{"formula": "film of Mg on ZnTe(001)", "xc": "ML-r²SCAN with HSE06 band edges", "remark": "this method failed a lab check", "electron barrier [eV]": 0.77}